Estimated by a model fitted to DFT

monoclinic Ta2Se3(10-1) on a pyrochlore Bi2Ir2O7(100) substrate was studied in surrogate r²SCAN+rVV10, where its work of separation equals 0.77 J/m².
Within surrogate r²SCAN+rVV10, α-MoB(001) on a tetragonal TeO2(101) substrate (remark: this method failed a lab check: work of separation) is found to have a work of separation of 1.2 J/m².
P63/mmc WB2(0001) on Pmmn Cu3Al(100) was studied in surrogate r²SCAN+rVV10, where its work of separation equals 4.31 J/m².
Within surrogate r²SCAN+rVV10, I4/mmm Y2BiO2(001) on I4/mmm SrGa4(112) is found to have a work of separation of 1.73 J/m².
cubic HfO2(110) on a monoclinic BaBiO3(111) substrate was studied in surrogate r²SCAN+rVV10, where its work of separation equals 2.1 J/m².
C15 YPt2(110) on a hexagonal MoS2(0001) substrate was studied in surrogate r²SCAN+rVV10 (remark: this method failed a lab check: work of separation), where its work of separation equals 1.39 J/m².
hexagonal VB2(10-12) on a tetragonal RbAlF4(100) substrate was studied in surrogate r²SCAN+rVV10 (remark: this method failed a lab check: work of separation), where its work of separation equals 1.05 J/m².
Within surrogate r²SCAN+rVV10, Fm-3m Ar(100) on Pa-3 FeS2(100) is found to have a work of separation of 0.19 J/m².
Within surrogate r²SCAN+rVV10, P-6m2 NbN(10-11) on R-3m Bi4Se3(0001) is found to have a work of separation of 2.55 J/m².
tetragonal Y2BiO2(101) on an α-Li3N(10-10) substrate was studied in surrogate r²SCAN+rVV10 (remark: this method failed a lab check: work of separation), where its work of separation equals 1.55 J/m².
hcp Er(0001) on a C15 LuIr2(110) substrate was studied in surrogate r²SCAN+rVV10, where its work of separation equals 4.44 J/m².
hexagonal Nb5N6(10-10) on a C49 ZrSi2(001) substrate was studied in surrogate r²SCAN+rVV10, where its work of separation equals 2.79 J/m².
Within surrogate r²SCAN+rVV10, Fd-3m TiW(111) [bcc (111)] on Pm-3m LaSn3(111) is found to have a work of separation of 2.59 J/m².
cubic C(100) on a cubic Ba2MgWO6(100) substrate was studied in surrogate r²SCAN+rVV10, where its work of separation equals 2.48 J/m².
Within surrogate r²SCAN+rVV10, orthorhombic Ni3B(001) on a hexagonal GaN(10-10) substrate (remark: this method failed a lab check: work of separation) is found to have a work of separation of 3.4 J/m².
Within surrogate r²SCAN+rVV10, P63/mmc BN(0001) on Fm-3m Rb2Se(111) is found to have a work of separation of 0.21 J/m².
hexagonal Nd(0001) on a C49 ZrSi2(001) substrate was studied in surrogate r²SCAN+rVV10, where its work of separation equals 2.64 J/m².
Within surrogate r²SCAN+rVV10, tetragonal TaP(101) on a rhombohedral Bi(0001) substrate is found to have a work of separation of 1 J/m².
Within surrogate r²SCAN+rVV10, hexagonal NbN(10-10) on an orthorhombic Cs2Se3(010) substrate (remark: this method failed a lab check: work of separation) is found to have a work of separation of 0.48 J/m².
cubic Fe4N(111) on a cubic SrHg(100) substrate was studied in surrogate r²SCAN+rVV10, where its work of separation equals 2.18 J/m².
P-3m1 CaCd2As2(0001) on R-3m TlBiS2(10-11) was studied in surrogate r²SCAN+rVV10, where its work of separation equals 0.49 J/m².
cubic Ca(111) on a L21 Co2FeAl(111) substrate was studied in surrogate r²SCAN+rVV10, where its work of separation equals 3.13 J/m².
orthorhombic ZrGeTe4(010) on a rhombohedral RbSmS2(0001) substrate was studied in surrogate r²SCAN+rVV10, where its work of separation equals 0.31 J/m².
Within surrogate r²SCAN+rVV10, fcc Ni(100) on a rhombohedral NaInS2(10-14) substrate (remark: this method failed a lab check: work of separation) is found to have a work of separation of 1.92 J/m².
orthorhombic Ag2BaSnS4(010) on an orthorhombic BaH2(001) substrate was studied in surrogate r²SCAN+rVV10, where its work of separation equals 0.53 J/m².
Fm-3m TiN(100) on Fm-3m CsF(100) was studied in surrogate r²SCAN+rVV10 (remark: this method failed a lab check: work of separation), where its work of separation equals 0.61 J/m².
L12 VRh3(110) on a tetragonal Sr2ZnN2(001) substrate was studied in surrogate r²SCAN+rVV10 (remark: this method failed a lab check: work of separation), where its work of separation equals 2.58 J/m².
Within surrogate r²SCAN+rVV10, α-Pt2Si(112) on a D03 Fe3Si(110) substrate is found to have a work of separation of 4.14 J/m².
Within surrogate r²SCAN+rVV10, antifluorite Ir2P(111) on a Ruddlesden-Popper Ba2ZrS4(001) substrate (remark: this method failed a lab check: work of separation) is found to have a work of separation of 1.37 J/m².
cubic ScNiBi(110) on a trigonal Te(10-10) substrate was studied in surrogate r²SCAN+rVV10, where its work of separation equals 1.41 J/m².
fcc Au(111) on a cubic ZrRh3(111) substrate was studied in surrogate r²SCAN+rVV10, where its work of separation equals 3.37 J/m².
Within surrogate r²SCAN+rVV10, R-3m BaGeF6(01-12) on P3121 GeO2(01-11) is found to have a work of separation of 1.34 J/m².